Approximate values from a learned model:

When Ca$_{5}$Mg$_{3}$Ni$_{8}$Pr$_{2}$Sr$_{6}$ (space group No. 147) is calculated with ML-r2SCAN, the largest intraband plasma frequency is 2.05 eV.

When Te2Cu3ZnGa4 (space group P-4m2) is calculated with ML-r2SCAN, the largest intraband plasma frequency is 5.62 eV.

When AlC$_{2}$SbTi$_{4}$ (space group No. 187) is calculated with ML-r2SCAN, the largest intraband plasma frequency is 4.65 eV.

When La$_{4}$Rh$_{3}$Si (space group No. 25) is calculated with ML-r2SCAN, the largest intraband plasma frequency is 3.25 eV.

When AgAu$_{3}$K$_{6}$La$_{2}$ (space group No. 42) is calculated with ML-r2SCAN, the largest intraband plasma frequency is 2.10 eV.

When Al$_{4}$La$_{2}$Pd$_{3}$Sn (space group No. 115) is calculated with ML-r2SCAN, the largest intraband plasma frequency is 4.57 eV.

When VNiAu6 (space group P4/mmm) is calculated with ML-r2SCAN, the largest intraband plasma frequency is 3.47 eV.

We ran ML-r2SCAN on LaMn$_{5}$Si$_{2}$ (space group No. 71) and found that its largest intraband plasma frequency is 2.23 eV.

We ran ML-r2SCAN on Si$_{6}$W$_{2}$Y (space group No. 71) and found that its largest intraband plasma frequency is 3.48 eV.

We ran ML-r2SCAN on AuBiSi$_{2}$Sr$_{2}$ (space group No. 69) and found that its largest intraband plasma frequency is 3.08 eV.

We ran ML-r2SCAN on Fe$_{3}$GaNbZr (space group No. 164) and found that its largest intraband plasma frequency is 2.25 eV.

When RhBe2 (space group P63/mmc) is calculated with ML-r2SCAN, the largest intraband plasma frequency is 5.68 eV.